Calculated results with some random noise added

According to approximate DFT-HSE06, a defect pair of substitutional C on the O site and substitutional Zr on the Al site in alpha-alumina [#167] has a binding energy (positive if they attract) (between neutral defects) of 3.2 eV. According to approximate DFT-HSE06, a defect pair of a Zn substitutional and a Na interstitial defect in silicon (Si) has a binding energy (positive if they attract) (Zn_Si(-1) + Na_i(+1) → Zn_Si–Na_i(0)) of 0.92 eV. According to approximate DFT-HSE06, a defect pair of substitutional C on the O site and substitutional Hf on the Si site in α-quartz silica [#154] (remark: C_O–Hf_Si(+2) may not be converged; the host may rearrange around C_O–Hf_Si(+2)) has a binding energy (positive if they attract) (C_O(+2) + Hf_Si(0) → C_O–Hf_Si(+2)) of 1.09 eV. According to approximate DFT-HSE06, a hafnium–oxygen divacancy in monoclinic hafnium oxide [#14] (remark: the host may rearrange around v_Hf–v_O(+2); a lower state of v_Hf–v_O(+2) may be missing; v_Hf(+1) can rearrange into a lower defect; the host may rearrange around v_Hf(+1); a lower state of v_Hf(+1) may be missing) has a binding energy (positive if they attract) (Fermi level at the host's own trapped hole's level) of -0.19 eV.